All results below come from a machine-learned surrogate that estimates what the named method would give; none is a calculation or measurement. Some random noise has been added.

Entry for an interstitial Cl atom at the boundary between Ge(111) and a film of Al (remark: an idealized interface): ML-predicted r2SCAN minimum segregation energy (interface minus semiconductor interior, at the most favourable site) = -2.6 eV.
Q: What is the ML-predicted r2SCAN dopant segregation energy (best interface site relative to the semiconductor interior, negative if the interface is preferred) for substitutional Te at the interface of Ir on Si(110) (remark: an idealized interface)? A: -1.5 eV.
Estimated interfacial dopant segregation energy for the Li interstitial in the interfacial region of CaSi (CrB type)/Si(110) (remark: an idealized interface) (ML-predicted r2SCAN): about -0.3 eV.
For reference, the ML-predicted r2SCAN dopant segregation energy (best interface site relative to the semiconductor interior, negative if the interface is preferred) for an interface between NbNi3 and Si(111) containing a single H interstitial (remark: an idealized interface) is about -1.10 eV.
Here the bulk-to-interface segregation energy for the Sn_Si substitutional defect located at the Si(001)/amorphous Sn0.6Zn0.4O1.6 boundary (remark: an idealized interface; a learned potential made the glass) is given by ML-predicted r2SCAN as about 0.04 eV.
